{"compound": "Sr₂Mn₃Bi₂O₂", "space_group": "No. 139", "method": "ML-r²SCAN", "predicted E_gap [eV]": 0.08}
{"compound": "TiNbO₄", "space_group": "No. 12", "method": "ML-r2SCAN+U", "predicted E_gap [eV]": 0.56}
{"compound": "Tl₂Au₄Se₃", "space_group": "No. 59", "method": "ML-r2SCAN+rVV10", "predicted E_gap [eV]": 0.78}
{"compound": "Zr₆SnC₄", "space_group": "No. 63", "method": "ML-r²SCAN", "predicted E_gap [eV]": 0.00}